crystal  space group  functional  result
Ba2HgSe2  Cmcm  ML-HSE06  electronic contribution to the dielectric constant 6.31
AgAlO4Zn2(001) surface  I-42m  ML-r²SCAN  ionization energy 5.43 eV
CaF14Zn2Zr2  Fm-3m  ML-r²SCAN  K0 86 GPa
arsenene monolayer/NbC (100) interface  -  ML-r²SCAN+rVV10  work of separation without relaxation 0.82 J m⁻²